Compound  Symmetry  System  Functional  Remark  Result
Ni2SiO4  Pbca, #61  (0 0 1) face, from the bulk band edges  ML-HSE06 hybrid DFT  -  ionization energy 7.6 eV
ordered Ti0.75Hf0.25O2  P-42_1m, #113  (1 1 0) face  ML-r2SCAN meta-GGA  -  ionization energy 7.6 eV
ZrSi/Ge (110)  -  -  ML-r²SCAN with HSE06 band edges  this method failed a lab check  electron barrier 0.5 eV
Zr2Ti2Zn  C2/c, #15  -  ML-r2SCAN meta-GGA  -  plasma frequency 1.9 eV
LuNbO4  I4_1/a, #88  point defect Sc_Nb  ML-r²SCAN with HSE06 band edges  further charges may be stable  transition level above valence band (0/-1) 1.0 eV
Bi14Sb7Te2Pd17Pt7  I4/mmm, #139  -  ML-r²SCAN+rVV10  -  shear modulus 26 GPa
K4AgPO4  P2_1/m, #11  -  ML-r2SCAN meta-GGA  -  shear modulus 12 GPa
BiCuSnSe3  P2_1/m, #11  point defect Va_Cu^{×}, in the copper-rich limit  ML-r²SCAN+rVV10  -  formation energy 0.2 eV
CsRb2Ho(GeO4)2  P-3m1  interstitial Cu, in the growth that favours it most  ML-r²SCAN with HSE06 band edges  further charges may be stable  formation energy with Fermi level in mid gap 1.8 eV
Ti10Ga12Mo5  Cm  neutral Ga vacancy, Ga-rich  ML-r2SCAN meta-GGA  -  formation energy 1.7 eV
film of Si (110) (Fd-3m) on BN (110) (F-43m)  -  -  ML-r²SCAN+rVV10  this method failed a lab check  work of separation 1.3 J/m²
TlCd3S(SH)4F3  I2_12_12_1, #24  -  ML-r²SCAN+rVV10  -  shear modulus 13 GPa